| compound | space group | case | functional | remark | result |
|---|---|---|---|---|---|
| monolayer platinum disulfide on a Ti3C2Cl2 electrode | - | - | ML-r²SCAN+rVV10 | - | rigid work of separation 0.2 J m-2 |
| Cs2AgVTe4 | Fddd | - | ML-r²SCAN+rVV10 | - | hole effective mass 1.0 m_0 |
| Sr2Si3Sn | Fmmm | (012) surface | ML-DFT (r2SCAN) | - | E_vac − EF 3.6 eV |
| crystalline Mo3Ir on amorphous ZrO2 | - | - | ML-DFT (r2SCAN) | a learned potential made the glass; this method failed a lab check | effective work function 4.1 eV |
| Sc3Sb2Te | Immm, no. 71 | scandium vacancy diffusion, path: the easiest | ML-r²SCAN+rVV10 on a learned potential's paths | - | migration energy 1.9 eV |
| BaPt2Al2 | I4/mmm | - | ML-DFT (r2SCAN) | - | E_form -1.0 eV/atom |
| zinc (0001)/Sr-ended strontium hafnate (010) interface | - | - | ML-r²SCAN+rVV10 | this method failed a lab check | ideal work of separation (W_sep) 0.8 J m-2 |
| VCoSi on Si(001), with segregated Mo | - | - | ML-DFT (r2SCAN) | - | interfacial energy per unit area (γ_int) 1.4 J m-2 |